Values estimated by a neural network for possibly hypothetical materials:

| formula | symmetry | system | functional | migration energy ΔEm [eV] |
|---|---|---|---|---|
| Al₅TlSe₆ | P2₁/m, #11 | Se interstitial migration, path: the easiest | ML-r²SCAN+rVV10 on a learned potential's paths | 0.84 |
| Ni₈CuAl₂Mn₆Sc | Fmmm, #69 | vacancy-mediated Al self-diffusion, path: the easiest | ML-r²SCAN on a learned potential's paths | 1.34 |
| SrSeO₄ | P2₁/c, #14 | vacancy-mediated Sr self-diffusion, ion charge: 2, path: the easiest | ML-r²SCAN on a learned potential's paths | 1.76 |
| Nb2AlCu2 | Immm | Cu migration by the interstitial mechanism, path: the easiest | ML-r²SCAN on a learned potential's paths | 0.29 |
| Ca3GeO | Pm-3m | Ca migration by the vacancy mechanism, charge: 2, path: the easiest | ML-r²SCAN on a learned potential's paths | 0.66 |
| CdSr3S4 | R3m | Cd migration by the vacancy mechanism, charge: 2, path: the easiest | ML-r²SCAN on a learned potential's paths | 1.21 |
| Ga2GeB2O8 | P21/c | Ga migration by the vacancy mechanism, charge: 1, path: the easiest | ML-HSE06 on a learned potential's paths | 1.77 |
| Ag₂LiSbSeS₃ | P1, #1 | Sb interstitial migration, ion charge: 1, path: the easiest | ML-HSE06 on a learned potential's paths | 0.48 |
| BeCu₂O₃ | Pmmn, #59 | Cu interstitial migration, ion charge: 2, path: the easiest | ML-HSE06 on a learned potential's paths | 0.57 |
| Hf₅Sb₃ | P6₃/mcm, #193 | vacancy-mediated Hf self-diffusion, path: the easiest | ML-r²SCAN on a learned potential's paths | 1.66 |
| Ca₂GeO₄ | Pnma, #62 | vacancy-mediated Ge self-diffusion, ion charge: 2, path: the easiest | ML-HSE06 on a learned potential's paths | 1.35 |
| BiLi₇O₆ | R3, #146 | vacancy-mediated O self-diffusion, ion charge: -2, path: the easiest | ML-r²SCAN on a learned potential's paths | 1.01 |
| Pd₂₄InZnTi₃Yb₃ | P6₃/mmc, #194 | vacancy-mediated Pd self-diffusion, path: the easiest | ML-r²SCAN on a learned potential's paths | 0.87 |
| Co₃Ti₂Ge₂ | R3m, #160 | Co interstitial migration, path: the easiest | ML-r²SCAN on a learned potential's paths | 0.56 |
| GaYO₃ | R-3c, #167 | Y interstitial migration, ion charge: 3, path: the easiest | ML-r²SCAN on a learned potential's paths | 1.12 |
| Ga₃RhSr | Cmcm, #63 | vacancy-mediated Ga self-diffusion, path: the easiest | ML-r²SCAN on a learned potential's paths | 0.82 |
| HoRbP₄O₁₂ | P2₁/c, #14 | P interstitial migration, ion charge: 2, path: the easiest | ML-HSE06 on a learned potential's paths | 1.30 |
| GeMn | Pm-3m, #221 | Mn interstitial migration, path: the easiest | ML-r²SCAN on a learned potential's paths | 0.30 |
| TcTiO₄ | P2₁/c, #14 | vacancy-mediated Tc self-diffusion, ion charge: 2, path: the easiest | ML-r²SCAN+U on a learned potential's paths | 2.95 |
| TiSe₂ | P4₂/mnm, #136 | vacancy-mediated Se self-diffusion, ion charge: -2, path: the easiest | ML-r²SCAN+U on a learned potential's paths | 0.98 |
| CoScP | Pnma, #62 | vacancy-mediated P self-diffusion, path: the easiest | ML-r²SCAN+rVV10 on a learned potential's paths | 2.22 |
| Li2SiSeS2 | P-1 | Se migration by the interstitial mechanism, charge: 2, path: the easiest | ML-HSE06 on a learned potential's paths | 0.46 |
| Zn₂LiKAs₂ | P2/m, #10 | vacancy-mediated As self-diffusion, ion charge: -3, path: the easiest | ML-r²SCAN+rVV10 on a learned potential's paths | 1.19 |
| Ti3Al4C6 | R-3m | Al migration by the vacancy mechanism, path: the easiest | ML-r²SCAN on a learned potential's paths | 1.16 |